Machine-learning estimates, not calculations

The Ag-vacancy pair (Ag_Al–V_Al) in AlAs was studied in ML-HSE06 hybrid DFT, where its pairing energy ((Ag_Al–V_Al)^{4-} from Ag_Al^{2-} + V_Al^{2-}, energy cost of separating the pair) equals -0.69 eV.
Within estimated HSE06 hybrid DFT, Sc on Si's site next to Sn on Si's site in 4H-SiC in P63mc (remark: shallow levels aren't counted) is found to have an acceptor ionization energy (0/-) of 0.53 eV.
Within ML-predicted HSE06 hybrid DFT, the Re-vacancy pair (Re_Ga–V_As) in AsGa (remark: shallow levels aren't counted) is found to have a (2+/+) charge transition level below the CBM of 1.26 eV.
The vacancy-Na pair (V_As–Na_i) in CuAu-I ordered In0.5Ga0.5As in P-4m2 (ordered alloy phase) was studied in surrogate HSE06 hybrid DFT, where its pairing energy ((V_As–Na_i)^{0} from V_As^{+} + Na_i^{+} + 2 e⁻, energy cost of separating the pair) equals 0.38 eV.
The W-vacancy pair (W_Ti–V_O) in rutile O2Ti was studied in ML-estimated HSE06 hybrid DFT (remark: shallow levels aren't counted), where its acceptor ionization energy (0/-) equals 3.28 eV.
Within surrogate HSE06 hybrid DFT, interstitial Na next to interstitial O in alpha-quartz SiO2 in P3221 (remark: shallow levels aren't counted) is found to have a (+/0) charge transition level above the VBM of 2.76 eV.
The Ti-H pair (Ti_Al–H_i) in AlN was studied in ML-estimated HSE06 hybrid DFT, where its pairing energy (Fermi energy at mid-gap, energy cost of separating the pair) equals 0.56 eV.
Within ML-predicted r2SCAN meta-GGA, H_i migration in GaN (charge state -1) is found to have a migration barrier of 1.6 eV.
The Re-H pair (Re_Hf–H_i) in baddeleyite-type HfO2 was studied in surrogate HSE06 hybrid DFT, where its pairing energy (neutral pair from neutral constituents, energy cost of separating the pair) equals 1.87 eV.
The In–vacancy pair moving on the Ir sublattice in Ir was studied in surrogate r2SCAN meta-GGA, where its migration barrier equals 2.69 eV.
Within ML-estimated HSE06 hybrid DFT, W on Sc's site next to interstitial H in cubic Sc2O3 in Ia-3 (remark: shallow levels aren't counted) is found to have a (0/-) charge transition level below the CBM of 0.77 eV.
Within estimated r2SCAN meta-GGA, the S–vacancy pair moving on the O sublattice in bixbyite O3Y2 (charge state +2) is found to have a migration barrier of 1.94 eV.
Within estimated HSE06 hybrid DFT, Fe on B's site next to a vacancy of B in h-BN in P63/mmc (remark: shallow levels aren't counted) is found to have a (2-/3-) charge transition level below the CBM of 0.75 eV.
Interstitial vanadium diffusion in garnet Al5O12Y3 (charge state +3) was studied in surrogate r2SCAN meta-GGA, where its migration barrier equals 1.16 eV.
Within surrogate HSE06 hybrid DFT, the Hf-C pair (Hf_Cu–C_i) in cuprite (Cu2O) (remark: shallow levels aren't counted) is found to have a (+/0) charge transition level above the VBM of 0.61 eV.
The Li-Li pair (Li_Al–Li_i) in α-Al2O3 in R-3c was studied in estimated HSE06 hybrid DFT (remark: shallow levels aren't counted), where its (2+/+) charge transition level above the VBM equals 0.33 eV.